Surrogate-model predictions

ML-estimated r2SCAN+rVV10 gives TiRe (100) [Pm-3m] deposited on NaInS2 (10-14) [R-3m] (remark: this method failed a lab check: work of separation) a work of separation of 2.16 J/m².
ML-estimated r2SCAN+rVV10 predicts that P3121 GaPO4(10-10) on Fm-3m K2Se(111) has a work of separation of 0.48 J/m².
ML-estimated r2SCAN+rVV10 gives Pbam Ru5Si3(100) on Pm-3m ErMg(110) a work of separation of 3.8 J/m².
ML-estimated r2SCAN+rVV10 predicts that P42/mnm IrO2(110) on Fm-3m PbSe(100) (remark: this method failed a lab check: work of separation) has a work of separation of 1.45 J/m².
ML-estimated r2SCAN+rVV10 gives Nb (110) [Im-3m] deposited on VRh3 (111) [Pm-3m] a work of separation of 5.01 J/m².
ML-estimated r2SCAN+rVV10 gives Pa (101) [I4/mmm] deposited on CaWO4 (001) [I41/a] (remark: this method failed a lab check: work of separation) a work of separation of 2.99 J/m².
ML-estimated r2SCAN+rVV10 gives YBO3 (100) [Cmcm] deposited on Ca2SnO4 (010) [Pbam] a work of separation of 1.24 J/m².
ML-estimated r2SCAN+rVV10 gives Mo(110) on AlN(11−20) (wurtzite structure) (remark: this method failed its lab check) a work of separation of 2.53 J/m².